Machine-learning estimates, not calculations

Within ML-r2SCAN+rVV10, Pm-3m FeRh(100) on P63/mmc NiSb(10-10) is found to have a work of separation of 2.76 J/m².

TbMg(100) (Pm-3m)/Na3OCl(100) (Pm-3m) was studied in ML-r2SCAN+rVV10 (remark: this method failed a lab check: work of separation), where its work of separation equals 2.04 J/m².

Within ML-r2SCAN+rVV10, Pmmn Ag3Sn(100) on Fm-3m Cu(100) is found to have a work of separation of 2.47 J/m².

Within ML-r2SCAN+rVV10, Zr5Si3(10-10) (P63/mcm)/Nb2AlC(0001) (P63/mmc) is found to have a work of separation of 4.65 J/m².

Within ML-r2SCAN+rVV10, Pm-3n V3Sb(110) on Ia-3 Lu2O3(110) (remark: this method failed a lab check: work of separation) is found to have a work of separation of 2.39 J/m².

ZrS(001) (P4/nmm)/WB2(0001) (P63/mmc) was studied in ML-r2SCAN+rVV10, where its work of separation equals 2.72 J/m².

Within ML-r2SCAN+rVV10, PaIr3(100) (Pm-3m)/SrHBr(001) (P4/nmm) (remark: this method failed a lab check: work of separation) is found to have a work of separation of 0.9 J/m².

Within ML-r2SCAN+rVV10, WB(001) (I41/amd)/SiO2(001) (I-42d) (remark: this method failed a lab check: work of separation) is found to have a work of separation of 1.65 J/m².